# Neural-network predictions (not first-principles results)

With ML-r²SCAN, we obtain for intermetallic Sc3Mg [#194] a shear modulus G of 30 GPa.
Calculations on Ho3TeSe2F3 [R-3m] with ML-r²SCAN yield a clamped-ion dielectric permittivity ε(∞) of 6.0.
Calculations on the (0001) face of scandium aluminum silicide ScAl2Si2 [#164] with ML-r²SCAN yield a work function φ of 4.2 eV.
With ML-r²SCAN, we obtain for intermetallic CaGa11Al [#12] a ħω_p of 6.8 eV.
Calculations on antisite carbon on the hydrogen sublattice in C12H12N2O4 [#2] (in the growth regime where the defect forms most readily) with ML-r2SCAN with HSE06 band edges (remark: further charges may be stable) yield an energy of defect formation with the Fermi level at the gap centre of 1.5 eV.
Calculations on a neutral missing germanium atom in YGeTe3 [#148] (Ge-rich) with ML-r2SCAN+rVV10 yield a ΔE_f of 2.0 eV.
Calculations on PdIn on Si(110), with segregated Sc with ML-r²SCAN yield a specific interface energy γ_i of 0.3 J/m2.
Calculations on the (010) face of HfSiPb2W2O14 [#4] with ML-r²SCAN yield a surface energy per unit area of 0.8 J/m2.
Calculations on ThSiPO2N3 [#14] with ML-r²SCAN yield an ε_∞ (r2SCAN) of 4.6.
With ML-r²SCAN, we obtain for zinc diphosphide [#33] an isotopically pure average lattice thermal conductivity at 300 K (r2SCAN, BTE) of 21 W/(m K).
Calculations on melt-quenched amorphous Si0.85Sr0.15O1.85 with ML-HSE (remark: a learned potential made the glass) yield a predicted bandgap with tail states of 5.5 eV.
With ML-HSE, we obtain for Tl13H12N4O2 [P21/m] a predicted band gap of 0.4 eV.
Calculations on amorphous Mg58C24Zn18 oxide with ML-r2SCAN+rVV10 (remark: a learned potential made the glass) yield a formation energy of -2.5 eV per atom.
With ML-HSE, we obtain for N vacancy in CsHf2N3 [P-3m1] (remark: further charges may be stable) an E(+1/0) - E_VBM of 2.3 eV.
With ML-r²SCAN, we obtain for SbPd4H4 [#87] a predicted band gap of 0.0 eV.
With an ML model of a learned potential, we obtain for amorphous Ti55Ta45 oxynitride with 9% N a volumetric mass density of 5.6 g/cm^3.